Estimates, from a fitted model

For each compound: ML-estimated static permittivity; ML-estimated point of fusion [kelvins]; ML-estimated mean atomic volume [Å³]; ML-estimated band gap energy [eV]
BaInO2I = 13.2, 1500, 22.9, 3.11
Al0.5In0.5N = 10.2, 2100, 12.63, 2.86
Ca4YB3S10 = 10.8, 1300, 21.2, 3.20
Zr2S4Cl2O11 = 9.1, 900, 16.57, 4.96
BiLa2O4(OH) = 27.4, 1600, 15.08, 3.24
Cu1.7Zn0.3O (Pn-3m, no. 224) = 7.9, 1400, 12.67, 2.11
Lu2Ir4S11 (C2/c, no. 15) = 14.2, 1700, 17.99, 1.21
SrZrTa2O8 = 39.8, 2100, 12.95, 4.28
BaPd0.3Sn0.7O3 = 16.3, 1800, 14.22, 2.22
K2Se2O7 = 6.2, 660, 16.56, 4.60
Ba4LaBi3O10 = 36.8, 1500, 19.03, 2.99
Ba4NaTa3O12 = 38.6, 2000, 14.27, 4.20
MnInF5 = 7.2, 1200, 14.18, 5.07
Li2Ti12O25 (C2/m, no. 12) = 26.7, 1700, 12.08, 3.38
CoBiWO6 = 39.0, 1400, 12.27, 2.09
In3Te2Se3Br3O15 = 9.8, 920, 16.98, 3.71
CaLaGaS4 = 14.3, 1500, 23.5, 3.11
Ho3Sc2Fe3O12 = 19.7, 2000, 11.96, 2.07
LiScMoSO8 = 9.0, 1200, 12.76, 3.96
Nd2SnO2S3 (Pnma) = 18.8, 1600, 19.37, 2.28
SiWO4 = 10.1, 1700, 10.67, 1.65
PrBiO3 = 33.0, 1700, 16.04, 2.70
Ca2ZnSi2Se7 = 11.1, 1200, 24.9, 2.95
BaCa4Ta4O15 = 36.0, 2000, 13.12, 4.31